| Compound | Functional | Remark | Work of separation [J/m²] |
|---|---|---|---|
| cubic C(110)/rhombohedral KLuS₂(0001) interface, fit 2 | ML-r²SCAN+rVV10 | this method failed a lab check | 0.39 |
| thortveitite-type In₂Si₂O₇(110)/hexagonal Ti₅Si₃(101̄1) interface, fit 2 | ML-r²SCAN+rVV10 | this method failed a lab check | 2.92 |